Rough figures, taken from calculations and perturbed at random

{"compound": "monoclinic HfO2", "system": "V_Hf defect immediately neighbouring F substituting for O", "method": "approximate HSE06", "remark": "the host may rearrange around F_O–v_Hf(-1); the host may rearrange around v_Hf(-2)", "binding energy (attraction positive) for F_O(+1) + v_Hf(-2) → F_O–v_Hf(-1) [eV]": 1.01}